Fr2BaPdBrF5 (R3m) | ML-HSE06 | predicted least direct gap 3.87 eV
Co1 Mn2 Nd2 O6 (C2/m) | ML-HSE06 (remark: 4f levels left out) | predicted least direct gap 2.42 eV
As3 Co1 Ir2 Mg1 Ta1 V1 (Cc) | ML-r2SCAN | predicted least direct gap 0.86 eV
ScNbO₄ (scandium niobate) (I4₁md) | ML-r2SCAN+U | predicted least direct gap 3.18 eV
Al3 Be4 Ga5 O16 (P1̄) | ML-r2SCAN | predicted least direct gap 4.89 eV
NaBCl4 (I-42m) | ML-r2SCAN | predicted least direct gap 6.42 eV
Bi2 Br9 Cs1 K2 (P321) | ML-r2SCAN+rVV10 | predicted least direct gap 2.88 eV
Cl1 Cs2 I1 (R3̄m) | ML-HSE06 | predicted least direct gap 5.09 eV
LaNb3O9 (P-3c1) | ML-HSE06 | predicted least direct gap 3.86 eV
Ag2 Ga1 Sc1 Se2 Te2 (C2) | ML-r2SCAN | predicted least direct gap 1.52 eV
Rb9 S4 Ta1 Te2 (C2) | ML-HSE06 | predicted least direct gap 1.42 eV
F5 Fr2 Ge1 O1 Rb1 (P1̄) | ML-r2SCAN | predicted least direct gap 4.91 eV